Estimated by a model fitted to DFT

body-centered cubic niobium(100)/cubic boron phosphide (100) junction by ML-r²SCAN+rVV10 (remark: this method failed a lab check: work of separation) => separation work 5.3 J/m^2
trigonal platinum diselenide (0001)/hexagonal rhenium(10-11) junction by ML-r²SCAN+rVV10 => separation work 2.2 J/m^2
tetragonal iron platinum (100)/WC-type zirconium monotelluride (11-20) junction by ML-r²SCAN+rVV10 => separation work 2.9 J/m^2
α-SeO2(100)/λ-LaBO3(100) junction by ML-r²SCAN+rVV10 => separation work 0.9 J/m^2
Pnma BeAl2O4(010) on F-43m GaN(100) by ML-r²SCAN+rVV10 => separation work 1.8 J/m^2
cubic SrHg(100)/tetragonal CuAu(110) junction by ML-r²SCAN+rVV10 => separation work 2.2 J/m^2
I4/mmm Ba2PbO4(001) on Pnma GeS(100) by ML-r²SCAN+rVV10 => separation work 0.9 J/m^2
cubic scandium monoselenide (100)/hexagonal titanium monoselenide (10-10) junction by ML-r²SCAN+rVV10 => separation work 0.4 J/m^2